hexagonal PdHgRh [P-62m, no. 189] by ML-r2SCAN meta-GGA → bulk modulus 157 GPa
(11-26) rhombohedral Zr3B2N2 surface [R3m, no. 160] by ML-r2SCAN meta-GGA → electron work function 3.2 eV
Ca2MgIn2 [P4/mbm], (221) surface by ML-r2SCAN meta-GGA → electron work function 3.4 eV
orthorhombic Ba2NbSi2 [Ibam, no. 72], vacancy-mediated niobium self-diffusion, path: the easiest by ML-r2SCAN on a learned potential's paths → Em 1.7 eV
amorphous Co0.57Ti0.25Fe0.18 by ML-r2SCAN meta-GGA (remark: a learned potential made the glass; the modulus is about 15% above a fully relaxed glass's) → Young's modulus E 146 GPa
rhombohedral ordered In1.9375Ga0.0625O3 [R3, no. 146] by ML-r2SCANh → clamped-ion dielectric permittivity ε(∞) 4.2
trigonal AgInAs4Se6 [P3, no. 143] by ML-r2SCAN meta-GGA → formation energy from the elements -0.2 eV/atom
rhombohedral Sr3P2O8(0001) contacted by monoclinic CuAl(001) by ML-r2SCAN+rVV10 with HSE06 band edges (remark: this method failed a lab check) → n-type Schottky barrier 3.1 eV
Rb3NaRu2O8 [P-3m1] by ML-r2SCAN meta-GGA → average electron effective mass 12 m₀
single-layer arsenene/cobalt(0001) interface by ML-r2SCAN+rVV10 → work of separation without relaxation 1.5 J/m2
monoclinic Ag2CdSiSeS3 [Cm, no. 8] by ML-r2SCAN meta-GGA → average electron effective mass 0.20 m₀
cubic TaWMoMn [F-43m, no. 216] by ML-r2SCAN meta-GGA → predicted E_gap 0.0 eV
orthorhombic La2FeHg3Se6 [Cmce, no. 64] by ML-r2SCAN and HSE06 → low-frequency dielectric constant 20
orthorhombic Na4SiSe4 [Pnma, no. 62] by ML-r2SCAN+rVV10 → average electron effective mass 0.4 m₀
NbSeCl3 [P2/c], O on Cl's site, in the growth that favours it most by ML-r2SCAN+rVV10 with HSE06 band edges (remark: further charges may be stable) → formation energy (EF = Eg/2) 1.2 eV
monoclinic Cu2HfTe2Se [C2/m, no. 12], H_i by ML-r2SCAN with HSE06 band edges (remark: further charges may be stable) → charge-state transition level (−/0) referenced to the VBM 0.3 eV